Output of a DFT surrogate for possibly hypothetical materials.

Formula & Space group & Functional & Rigidity modulus [GPa] \\
\hline
Au2CuSi & Fm-3m & ML-r2SCAN & 17.0 \\
LiTi2Fe3Sb3S7 & P1 & ML-r2SCAN & 52 \\